Approximate values from a learned model for materials that may not exist

According to ML-r2SCAN+rVV10, rhombohedral Al₄C₃(0001) with a tetragonal MoB(001) overlayer (remark: this method failed a lab check) has a work of separation of 1.8 J/m².

At the ML-r2SCAN+rVV10 level, Cmcm NiB(010) on F-43m GaAs(111)B (remark: this method failed a lab check) shows a work of separation of 1.7 J/m².

At the ML-r2SCAN+rVV10 level, α-BaCu₂Se₂(100) with a tetragonal CuGaS₂(101) overlayer (remark: this method failed a lab check) shows a work of separation of 1.0 J/m².

According to ML-r2SCAN+rVV10, tetragonal NbP(101) with a CsCl-type TiRe(110) overlayer (remark: this method failed a lab check) has a work of separation of 4.5 J/m².

According to ML-r2SCAN+rVV10, anti-K2NiF4-type Ca₄Bi₂O(001) with a tetragonal SnO₂(101) overlayer (remark: this method failed a lab check) has a work of separation of 1.5 J/m².

According to ML-r2SCAN+rVV10, Pnma GeSe(001) on I4/mmm Sr4P2O(001) (remark: this method failed a lab check) has a work of separation of 0.8 J/m².

At the ML-r2SCAN+rVV10 level, orthorhombic Si₂N₂O(110) with a body-centered cubic Na(100) overlayer (remark: this method failed a lab check) shows a work of separation of 1.6 J/m².

At the ML-r2SCAN+rVV10 level, P6/mmm YSi2(10-10) on F-43m BN(110) (remark: this method failed a lab check) shows a work of separation of 0.7 J/m².

According to ML-r2SCAN+rVV10, rhombohedral GeTe(11-20) with an orthorhombic NiGe(001) overlayer (remark: this method failed a lab check) has a work of separation of 1.2 J/m².

According to ML-r2SCAN+rVV10, SiO₂(100) (P4₁2₁2) with a rhombohedral Ni₃S₂(10-11) overlayer (remark: this method failed a lab check) has a work of separation of 1.4 J/m².

According to ML-r2SCAN+rVV10, cubic BeS(110) with an orthorhombic CsCuO(100) overlayer (remark: this method failed a lab check) has a work of separation of 0.4 J/m².

At the ML-r2SCAN+rVV10 level, monoclinic Ga₄GeO₈(20-1) with an orthorhombic As₂O₅(101) overlayer (remark: this method failed a lab check) shows a work of separation of 0.6 J/m².

According to ML-r2SCAN+rVV10, cubic Cu₃TaS₄(110) with a tetragonal AgTcO₄(001) overlayer (remark: this method failed a lab check) has a work of separation of 0.7 J/m².

At the ML-r2SCAN+rVV10 level, cubic LaSn₃(110) with an orthorhombic AlInN₂(100) [wurtzite (11-20)] overlayer (remark: this method failed a lab check) shows a work of separation of 1.7 J/m².

According to ML-r2SCAN+rVV10, orthorhombic YAlO₃(100) with a cubic CaS(100) overlayer, coincidence cell 2 (remark: this method failed a lab check) has a work of separation of 0.8 J/m².

At the ML-r2SCAN+rVV10 level, cubic Si(111) with a monoclinic La₂Si₂O₇(011) overlayer (remark: this method failed a lab check) shows a work of separation of 1.1 J/m².

According to ML-r2SCAN+rVV10, cubic C(100) with a M-GdNbO₄(010) overlayer (remark: this method failed a lab check) has a work of separation of 2.1 J/m².

At the ML-r2SCAN+rVV10 level, trigonal MgCl₂(0001) with a trigonal Li₂CeP₂(0001) overlayer (remark: this method failed a lab check) shows a work of separation of 0.2 J/m².

At the ML-r2SCAN+rVV10 level, orthorhombic Cu₃Ge(001) with a tetragonal Mo₂B(211) overlayer (remark: this method failed a lab check) shows a work of separation of 3.4 J/m².

According to ML-r2SCAN+rVV10, cubic Si(110) with a quartz-type AlAsO₄(10-12) overlayer, coincidence cell 3 (remark: this method failed a lab check) has a work of separation of 2.2 J/m².

At the ML-r2SCAN+rVV10 level, P63/mmc Co(0001) on Fm-3m GeTe(100) (remark: this method failed a lab check) shows a work of separation of 2.0 J/m².

According to ML-r2SCAN+rVV10, Pm-3m Ca3PN(110) on Fm-3m SnTe(100) (remark: this method failed a lab check) has a work of separation of 0.9 J/m².

According to ML-r2SCAN+rVV10, rhombohedral InGaZnO₄(11-20) with an orthorhombic YSi(010) overlayer (remark: this method failed a lab check) has a work of separation of 2.3 J/m².

At the ML-r2SCAN+rVV10 level, trigonal Sb₂Te(0001) with a hexagonal Mg(10-10) overlayer (remark: this method failed a lab check) shows a work of separation of 0.8 J/m².